Surrogate-model predictions

Compound & Space group & Case & Functional & Remark & Result \\
\hline
monoclinic hafnia & - & La$_{\mathrm{Hf}}$–Cu$_{\mathrm{Hf}}$ pair & ML-estimated HSE06 & shallow levels aren't counted & double acceptor level (1-/2-) above E$_v$ 1.51 eV \\
wurtzite ZnO & P63mc & F on O's site next to P on O's site & estimated HSE06 & shallow levels aren't counted & donor level (1+/0) above E$_v$ 1.04 eV \\
cubic scandia & - & Sn$_{\mathrm{Sc}}$–Hf$_{\mathrm{Sc}}$ pair & ML-estimated HSE06 & shallow levels aren't counted & transition level (0/2-) above E$_v$ 5.39 eV \\
rutile GeO2 & P42/mnm & Sr on Ge's site next to interstitial Na & surrogate HSE06 & shallow levels aren't counted & acceptor level (0/1-) above E$_v$ 1.06 eV \\
baddeleyite (zirconium dioxide) & - & vanadium interstitial next to a Fe interstitial & ML-HSE06 & shallow levels aren't counted & transition level (4+/3+) above E$_v$ 1.97 eV \\
anatase TiO₂ & - & Nb dopant on a Ti site complexed with a K dopant on a Ti site & ML-estimated HSE06 & shallow levels aren't counted & donor level (1+/0) above E$_v$ 1.1 eV \\
HfZrO4 & Pc & B on Hf's site next to C on O's site, an ordered alloy & ML-estimated HSE06 & shallow levels aren't counted & transition level (5+/3+) above E$_v$ 2.44 eV \\
alpha-Al2O3 & R-3c & Ti on Al's site next to interstitial Na & ML-HSE06 & shallow levels aren't counted & donor level (1+/0) above E$_v$ 5.46 eV \\
wurtzite AlN & P63mc & Li on Al's site next to interstitial N & ML-HSE06 & shallow levels aren't counted & double donor level (2+/1+) above E$_v$ 0.89 eV \\
beta-silicon nitride & P6$_3$/m & Na$_{\mathrm{Si}}$–C$_{\mathrm{Si}}$ pair & ML-HSE06 & shallow levels aren't counted & transition level (3-/5-) above E$_v$ 5.35 eV \\
c-silicon & - & Cu$_{\mathrm{i}}$–Cl$_{\mathrm{i}}$ pair & ML-estimated HSE06 & shallow levels aren't counted & donor level (1+/0) above E$_v$ 0.7 eV \\
3C-SiC & F-43m & Ga on C's site next to O on Si's site & ML-predicted HSE06 & shallow levels aren't counted & double donor level (2+/1+) above E$_v$ 0.1 eV \\
wurtzite BeO & P63mc & Be on O's site next to Y on Be's site & surrogate HSE06 & shallow levels aren't counted & donor level (1+/0) above E$_v$ 4.53 eV \\
α-quartz SiO2 & P3221 & Mg on Si's site next to P on O's site & estimated HSE06 & shallow levels aren't counted & donor level (1+/0) above E$_v$ 3.67 eV \\
2H-WS2 & P63/mmc & vacancy of S next to interstitial Be & ML-estimated HSE06 & shallow levels aren't counted & donor level (1+/0) above E$_v$ 0.64 eV \\
magnesia (MgO) & Fm$\bar{3}$m & Se$_{\mathrm{O}}$–As$_{\mathrm{Mg}}$ pair & ML-HSE06 & shallow levels aren't counted & double donor level (2+/1+) above E$_v$ 2.53 eV \\
wurtzite GaN & P63mc & Li on Ga's site next to Sn on Ga's site & ML-HSE06 & shallow levels aren't counted & acceptor level (0/1-) above E$_v$ 0.79 eV \\
zinc-blende SiGe & - & Va$_{\mathrm{Si}}$–Bi$_{\mathrm{Ge}}$ pair, ordered alloy & surrogate HSE06 & shallow levels aren't counted & acceptor level (0/1-) above E$_v$ 0.49 eV \\
zirconium orthosilicate (ZrSiO$_4$) & I4$_1$/amd & W$_{\mathrm{Zr}}$–Sr$_{\mathrm{Si}}$ pair & surrogate HSE06 & shallow levels aren't counted & triple acceptor level (2-/3-) above E$_v$ 6.27 eV \\
zinc-blende gallium(III) arsenide & - & Ta$_{\mathrm{Ga}}$–S$_{\mathrm{As}}$ pair & ML-predicted HSE06 & shallow levels aren't counted & triple donor level (3+/2+) above E$_v$ 0.02 eV \\
β-Ga2O3 & C2/m & Mo on Ga's site next to interstitial Mn & ML-HSE06 & shallow levels aren't counted & transition level (4+/3+) above E$_v$ 1.56 eV \\
2H-tungsten diselenide & - & F$_{\mathrm{Se}}$–C$_{\mathrm{Se}}$ pair & surrogate HSE06 & shallow levels aren't counted & acceptor level (0/1-) above E$_v$ 0.57 eV \\
romarchite (stannous oxide) & - & Zn$_{\mathrm{Sn}}$–Ba$_{\mathrm{Sn}}$ pair & ML-predicted HSE06 & shallow levels aren't counted & acceptor level (0/1-) above E$_v$ 0.46 eV \\